Output of a DFT surrogate for real and hypothetical materials (not simulated directly).

Sc7Al9V2Rh3 in Cmmm was studied in ML-r²SCAN, where its atomization energy per atom equals 4.74 eV per atom.
Within ML-r²SCAN, Zr3GaPd2 in P4/mmm is found to have an atomization energy per atom of 5.28 eV per atom.